Estimated by a model fitted to DFT

ML-estimated r²SCAN+rVV10 run on TiSe2(0001)/LaCuO3(11-20) interface finished: ideal work of separation = 0.38 J m-2
ML-estimated r²SCAN+rVV10 run on Ta5N6(0001)/NiTe2(0001) interface finished: ideal work of separation = 2.1 J m-2
ML-estimated r²SCAN+rVV10 run on P63/mmc Hf(10-10) on R-3m RbLaO2(0001) (remark: this method failed a lab check: work of separation) finished: ideal work of separation = 0.3 J m-2
ML-estimated r²SCAN+rVV10 run on TiH2(101)/BiGaO3(001) interface (remark: this method failed a lab check: work of separation) finished: ideal work of separation = 1.06 J m-2
ML-estimated r²SCAN+rVV10 run on ScTe(10-10)/NbB2(10-11) interface finished: ideal work of separation = 1.24 J m-2
ML-estimated r²SCAN+rVV10 run on I-42m Ag2BaGeS4(001) on R-3m SrZrN2(10-14) finished: ideal work of separation = 0.75 J m-2
ML-estimated r²SCAN+rVV10 run on I4/mcm Cr5B3(001) on I4/mcm AgAuF4(100) (remark: this method failed a lab check: work of separation) finished: ideal work of separation = 4.64 J m-2
ML-estimated r²SCAN+rVV10 run on CuPd(110) deposited on TiO2(101) (rutile structure) (remark: this method failed a lab check: a work of adhesion's change between two substrates) finished: ideal work of separation = 1.13 J m-2
ML-estimated r²SCAN+rVV10 run on Bi2TeO6(010)/InS(100) interface finished: ideal work of separation = 0.52 J m-2
ML-estimated r²SCAN+rVV10 run on Fm-3m LaSb(100) on P4/nmm BaHBr(001) (remark: this method failed a lab check: work of separation) finished: ideal work of separation = 0.7 J m-2
ML-estimated r²SCAN+rVV10 run on Pb(100)/TaAs(001) interface finished: ideal work of separation = 2.6 J m-2
ML-estimated r²SCAN+rVV10 run on P-3m1 Co2AlSi2(11-20) on Cmcm Zr3AlN(010) finished: ideal work of separation = 4.16 J m-2
ML-estimated r²SCAN+rVV10 run on R-3m Ca2AsI(10-14) on R-3m B6As(10-11) finished: ideal work of separation = 1.11 J m-2
ML-estimated r²SCAN+rVV10 run on Fd-3m SrPd2(111) on P63/mmc MoS2(0001) (remark: this method failed a lab check: work of separation) finished: ideal work of separation = 1.24 J m-2
ML-estimated r²SCAN+rVV10 run on Mo3Ga(100)/BaTiF6(01-12) interface (remark: this method failed a lab check: work of separation) finished: ideal work of separation = 0.93 J m-2
ML-estimated r²SCAN+rVV10 run on Pm-3m TiRe(110) on Pm-3m NdZn(110) finished: ideal work of separation = 3.37 J m-2
ML-estimated r²SCAN+rVV10 run on P6/mmm HfB2(0001) on Fm-3m ZrB12(111) finished: ideal work of separation = 8.93 J m-2
ML-estimated r²SCAN+rVV10 run on TiB(001)/LaGa2(0001) interface finished: ideal work of separation = 3.08 J m-2
ML-estimated r²SCAN+rVV10 run on SnSb2Te4(0001)/CeO2(110) interface finished: ideal work of separation = 0.39 J m-2
ML-estimated r²SCAN+rVV10 run on V3B2(201)/Li(110) interface finished: ideal work of separation = 2.14 J m-2
ML-estimated r²SCAN+rVV10 run on P63/mcm Hf5Ge3(0001) on P-3m1 ZrTe2(0001) finished: ideal work of separation = 1.62 J m-2
ML-estimated r²SCAN+rVV10 run on P-3m1 HfTe2(0001) on Pmn21 AgCd2GaS4(100) (remark: this method failed a lab check: work of separation) finished: ideal work of separation = 0.26 J m-2
ML-estimated r²SCAN+rVV10 run on Pd(110)/K2PtCl6(100) interface (remark: this method failed a lab check: work of separation) finished: ideal work of separation = 0.55 J m-2
ML-estimated r²SCAN+rVV10 run on P63/mmc Mg(10-11) on Fd-3m MgCu2(111) finished: ideal work of separation = 2.37 J m-2
ML-estimated r²SCAN+rVV10 run on LiTl(111)/trigonal SiO2(10-10) interface (remark: this method failed a lab check: work of separation) finished: ideal work of separation = 2.46 J m-2
ML-estimated r²SCAN+rVV10 run on TiSb2(101)/CaO(100) interface (remark: this method failed a lab check: work of separation) finished: ideal work of separation = 0.84 J m-2
ML-estimated r²SCAN+rVV10 run on AgI(111)B/ThSe2(001) interface finished: ideal work of separation = 0.61 J m-2
ML-estimated r²SCAN+rVV10 run on P3221 SiO2(10-10) on Pnma LaRhO3(110) finished: ideal work of separation = 2.59 J m-2
ML-estimated r²SCAN+rVV10 run on TiRe(110)/TaB2(10-11) interface finished: ideal work of separation = 4.95 J m-2
ML-estimated r²SCAN+rVV10 run on SrAs(10-10)/cubic GeTe(110) interface finished: ideal work of separation = 0.96 J m-2
ML-estimated r²SCAN+rVV10 run on TmTl(110)/NiSb(10-11) interface finished: ideal work of separation = 2.54 J m-2
ML-estimated r²SCAN+rVV10 run on IrO2(100)/HfO2(010) (Pbca) interface (remark: this method failed a lab check: work of separation) finished: ideal work of separation = 2.62 J m-2